## tetragonal YPO4 (110) grown on monoclinic In2Ge2O7 (111), fit 2
ML-r2SCAN+rVV10 with HSE06 band edges results
barrier height for holes going from YPO4 to In2Ge2O7: -0.42 eV

## C2H10N2S4W (P2_12_12_1)
ML-r2SCAN results
remark: without LO-TO splitting
highest optical phonon frequency at Γ: 3612 cm-1

## Hf2BaS5 (C2/m), Ni_{Hf}
ML-HSE06 results
remark: further charges may be stable
trap level E_t − E_v (0/−1): 0.27 eV

## Ni4Sc3ZrTm2 (I4/mmm)
ML-r2SCAN results
incompressibility: 91 GPa

## Cu2KAs (I4_1/amd), Se_{As}
ML-r2SCAN with HSE06 band edges results
remark: further charges may be stable
trap level E_t − E_v (0/−1): 1.40 eV

## Cd3K2Te4 (Pnma)
ML-HSE06 results
high-frequency dielectric constant ε_∞: 5.89

## (010)-oriented CdAg2SiS4 surface (Pc)
ML-r2SCAN+rVV10 results
specific surface energy: 0.42 J m-2

## Tb2Au4Ga3Na (P-4m2)
ML-r2SCAN results
remark: 4f levels left out
estimated E_g: 0.00 eV